Estimates for ideal, clean interfaces

{"formula": "film of PaAs2 (001) (P4/nmm) on ruthenium disulfide (100) (Pa-3)", "xc": "surrogate r2SCAN+rVV10", "remark": "this method failed a lab check: work of separation", "ideal work of separation (W_sep) [J/m2]": 1.99}
{"formula": "film of tellurium trioxide (0001) (R-3c) on ZnPdF6 (0001) (R-3)", "xc": "surrogate r2SCAN+rVV10", "ideal work of separation (W_sep) [J/m2]": 1.6}
{"formula": "film of platinum (100) (Fm-3m) on ZrW2 (100) (Fd-3m)", "xc": "surrogate r2SCAN+rVV10", "ideal work of separation (W_sep) [J/m2]": 6.31}
{"formula": "film of ruthenium dioxide (110) (P4_2/mnm) on TiRu (100) (Pm-3m)", "xc": "surrogate r2SCAN+rVV10", "ideal work of separation (W_sep) [J/m2]": 6.51}
{"formula": "aluminum (111) in contact with rock salt-type calcium oxide (001)", "xc": "surrogate r2SCAN+rVV10", "remark": "this method failed a lab check: a work of adhesion's change between two substrates", "separation work [J/m2]": 0.94}
{"formula": "film of yttrium hexaboride (110) (Pm-3m) on scandium monosilicide (010) (Cmcm)", "xc": "surrogate r2SCAN+rVV10", "ideal work of separation (W_sep) [J/m2]": 3.4}
{"formula": "AgMg (110) in contact with FeB-type titanium monoboride (101)", "xc": "surrogate r2SCAN+rVV10", "remark": "this method has passed no lab check, and failed one on pairs that react", "separation work [J/m2]": 2.68}
{"formula": "film of molybdenum disulfide (0001) (P6_3/mmc) on SrTa4O11 (10-12) (P6_322)", "xc": "surrogate r2SCAN+rVV10", "ideal work of separation (W_sep) [J/m2]": 0.36}
{"formula": "film of ZrPtGe (001) (Pnma) on CuAu3 (100) (Pm-3m)", "xc": "surrogate r2SCAN+rVV10", "ideal work of separation (W_sep) [J/m2]": 3.07}
{"formula": "film of diiron boride (001) (I4/mcm) on Ag2BaSnS4 (001) (I222)", "xc": "surrogate r2SCAN+rVV10", "remark": "this method failed a lab check: work of separation", "ideal work of separation (W_sep) [J/m2]": 2.08}
{"formula": "film of trinickel silicide (110) (Pm-3m) on rubidium oxide (111) (Fm-3m)", "xc": "surrogate r2SCAN+rVV10", "remark": "this method failed a lab check: work of separation", "ideal work of separation (W_sep) [J/m2]": 0.65}
{"formula": "film of niobium digermanide (10-10) (P6_222) on YPt3 (100) (Pm-3m)", "xc": "surrogate r2SCAN+rVV10", "ideal work of separation (W_sep) [J/m2]": 3.85}
{"formula": "Fd-3m LaPt2(111) on P-3m1 Li2CeP2(0001)", "xc": "surrogate r2SCAN+rVV10", "remark": "this method failed a lab check: work of separation", "ideal work of separation (W_sep) [J/m2]": 1.83}
{"formula": "film of RbSmS2 (10-14) (R-3m) on tin selenide (100) (Pnma)", "xc": "surrogate r2SCAN+rVV10", "ideal work of separation (W_sep) [J/m2]": 0.51}
{"formula": "film of lanthanum dihydride (111) (Fm-3m) on silver indium sulfide (101) (I-42d)", "xc": "surrogate r2SCAN+rVV10", "remark": "this method failed a lab check: work of separation", "ideal work of separation (W_sep) [J/m2]": 1.98}
{"formula": "R-3 CaSnO3(01-12) on P-4m2 Si3Ge(210) [diamond structure (310)]", "xc": "surrogate r2SCAN+rVV10", "ideal work of separation (W_sep) [J/m2]": 1.87}
{"formula": "film of scandium trialuminide (110) (Pm-3m) on copper germanide (100) (Pmmn)", "xc": "surrogate r2SCAN+rVV10", "ideal work of separation (W_sep) [J/m2]": 2.48}
{"formula": "film of trivanadium silicide (110) (Pm-3n) on Sc3InN (100) (Pm-3m)", "xc": "surrogate r2SCAN+rVV10", "ideal work of separation (W_sep) [J/m2]": 3.53}
{"formula": "film of vanadium dihydride (110) (Fm-3m) on AgLaOS (001) (P4/nmm)", "xc": "surrogate r2SCAN+rVV10", "remark": "this method failed a lab check: work of separation", "ideal work of separation (W_sep) [J/m2]": 1.55}
{"formula": "film of nickel ditelluride (0001) (P-3m1) on copper selenophosphate (010) (Pmn2_1)", "xc": "surrogate r2SCAN+rVV10", "remark": "this method failed a lab check: work of separation", "ideal work of separation (W_sep) [J/m2]": 0.46}
{"formula": "film of trititanium aluminide (0001) (P6_3/mmc) on tungsten carbide (11-20) (P-6m2)", "xc": "surrogate r2SCAN+rVV10", "ideal work of separation (W_sep) [J/m2]": 5.79}
{"formula": "film of manganese selenide (100) (Fm-3m) on SrIn2P2 (10-10) (P6_3/mmc)", "xc": "surrogate r2SCAN+rVV10", "ideal work of separation (W_sep) [J/m2]": 0.52}
{"formula": "film of TbMg (100) (Pm-3m) on lithium chloride (100) (Fm-3m)", "xc": "surrogate r2SCAN+rVV10", "remark": "this method failed a lab check: work of separation", "ideal work of separation (W_sep) [J/m2]": 0.63}
{"formula": "Cmmm Ta5B6(010) on P21/c La2SiO5(100)", "xc": "surrogate r2SCAN+rVV10", "remark": "this method failed a lab check: work of separation", "ideal work of separation (W_sep) [J/m2]": 1.33}